Estimates for ideal, clean interfaces

the HfMo2(100) (Fd-3m)/Ti2AlC(0001) (P6_3/mmc) interface was studied in ML-estimated r²SCAN+rVV10, where its work of separation equals 4.3 J/m².